* hexagonal SrIn<sub>2</sub>P<sub>2</sub>(0001) with an orthorhombic CuTe(001) overlayer: ML-r²SCAN+rVV10 with HSE06 band edges (remark: this method failed a lab check) electron injection barrier 0.91 eV
* MnNi<sub>2</sub>Pt<sub>6</sub> (space group C2/m, #12): ML-r2SCAN meta-GGA plasma energy 3.83 eV
* HgCd3S4 (space group P-43m), Cl on S's site, in the growth that favours it most: ML-r²SCAN+rVV10 with HSE06 band edges (remark: further charges may be stable) formation energy (E<sub>F</sub> = E<sub>g</sub>/2) 0.07 eV
* RbTlBeCl<sub>4</sub> (space group P2<sub>1</sub>/m, #11): ML-r²SCAN+rVV10 electron effective mass 0.94 m₀
* ordered RhIn<sub>0.25</sub>Ga<sub>0.75</sub> (space group I4/mmm, #139): ML-r2SCAN meta-GGA electron-phonon resistivity at 300 K 7.6 micro-ohm cm
* La<sub>3</sub>O<sub>4</sub> (space group Pnma, #62): ML-r2SCAN meta-GGA average lattice thermal conductivity κ<sub>L</sub> at 300 K without isotope scattering (Boltzmann transport equation, r2SCAN) 2.78 W m⁻¹ K⁻¹
* amorphous SiO2/HfO2 with an oxide layer of 50% Nb and 50% Sm: ML-r2SCAN meta-GGA (remark: a learned potential made the glass; this method failed a lab check; the HfO2 is largely crystalline) ΔV<sub>T</sub> -0.253 V
* Cr(110)/Ta-terminated Ta<sub>2</sub>AlC(0001): ML-r²SCAN+rVV10 (remark: this method failed a lab check) ideal work of separation 4.91 J m⁻²